Mg(0001) on a CaTiO3(100) substrate
functional: ML-r2SCAN+rVV10 with HSE06 band edges
Ec − EF at the interface: -0.02 eV

Cr(110) on a BeO(10−10) substrate
functional: ML-r2SCAN+rVV10 with HSE06 band edges
Ec − EF at the interface: 4.99 eV

Co(0001) on a Sr-ended SrHfO3(101) substrate
functional: ML-r2SCAN+rVV10 with HSE06 band edges
Ec − EF at the interface: 2.34 eV

TiN(001) on a MgWO4(010) substrate
functional: ML-r2SCAN+rVV10 with HSE06 band edges
Ec − EF at the interface: 0.25 eV

Sb(0001) on an Y2O3(110) substrate
functional: ML-r2SCAN+rVV10 with HSE06 band edges
Ec − EF at the interface: 3.21 eV

Sn(100) on a Sb2O3(100) substrate
functional: ML-r2SCAN+rVV10 with HSE06 band edges
Ec − EF at the interface: 1.25 eV

Cu(111) on an YVO4(100) substrate
functional: ML-r2SCAN+rVV10 with HSE06 band edges
Ec − EF at the interface: 0.37 eV

Ru(0001) on a PbF2(110) substrate
functional: ML-r2SCAN+rVV10 with HSE06 band edges
Ec − EF at the interface: 2.36 eV

Zn(0001) on a Sr-ended SrSnO3(010) substrate
functional: ML-r2SCAN+rVV10 with HSE06 band edges
Ec − EF at the interface: 0.42 eV

Mo(110) on SnO2(110) (rutile structure)
functional: ML-r2SCAN+rVV10 with HSE06 band edges
Ec − EF at the interface: -0.38 eV

Cd(0001) on a MgF2(100) substrate
functional: ML-r2SCAN+rVV10 with HSE06 band edges
Ec − EF at the interface: 1.87 eV

Pb(111) on a Si2N2O(110) substrate
functional: ML-r2SCAN+rVV10 with HSE06 band edges
Ec − EF at the interface: 4.23 eV

CuPd(110) on CaO(001) (rock salt structure)
functional: ML-r2SCAN+rVV10 with HSE06 band edges
Ec − EF at the interface: 3.01 eV

Pb(111) on a Sr-ended SrHfO3(101) substrate
functional: ML-r2SCAN+rVV10 with HSE06 band edges
Ec − EF at the interface: 2.82 eV

Rh(001) on AlN(11−20) (wurtzite structure)
functional: ML-r2SCAN+rVV10 with HSE06 band edges
Ec − EF at the interface: 3.32 eV